These calculated values have been blurred a little, so none is exact

According to approximate HSE06, gallium at an arsenic site next to a V_As vacancy in zinc-blende GaAs in F-43m (remark: Ga_As–v_As can rearrange into a lower defect; v_As can rearrange into a lower defect) has an energy released by the reaction Ga_As(+1) + v_As(+1) → Ga_As–v_As(+2) of 0.57 eV.
According to approximate HSE06, substitutional Cl on the O site directly beside the Mg_Cu substitutional defect in cuprite Cu2O (remark: Cl_O–Mg_Cu can rearrange into a lower defect) has an equilibrium binding energy at the valence band's top of -0.19 eV.